Source of all values: a machine-learned model estimating the named method's output, not calculations or measurements. Some random noise has been added.

The predicted interstitial trapping energy for a cluster of two Ga substituted next to a vacancy in silicon after capturing one Pt atom in an interstitial position (remark: all defects neutral), using ML-HSE06, is 4.3 eV.
Note on Pt(111)/La2O3(0001) (A-type sesquioxide structure) with 9.6e14 atoms/cm² of B between film and substrate (remark: this method failed a lab check: a work of adhesion's change between two substrates): work of separation with ML-r2SCAN+rVV10 is 2.3 J/m2.
The entry for B-ended aluminium diboride-type VB2(0001) coated with In(101), with Ti at a dose of 7.2e14 cm^-2 at the boundary (remark: this method has passed no lab check, and failed one on pairs that react) records the ML-r2SCAN+rVV10 relaxed work of separation as 2.9 J/m2.
For reference, the ML-r2SCAN segregation energy per atom (most stable interface position minus a position inside the semiconductor) for a single Cl interstitial at the interface of Rh (fcc) on Si(001) (remark: an idealized interface) is about -2.9 eV.
Result for silicon containing interstitial Ta attached to a single Se3V defect, ML-HSE06 level, capture energy (drop in energy on adding one neutral interstitial to the neutral cluster): about 1.7 eV.
Here the neutral-pair binding energy (positive when the pair is more stable than its separate neutral parts) for one Sr atom in place of a host Te atom and the As-on-Te substitution on neighbouring sites in monolayer MoTe2 is given by ML-HSE06 as 0.94 eV.
Modelling interstitial Sc at the interface of ZrPt3 on Si(111) (remark: an idealized interface) with ML-r2SCAN, one finds that the segregation energy (negative when the best interface site is more stable than a site inside the semiconductor) is -2.5 eV.
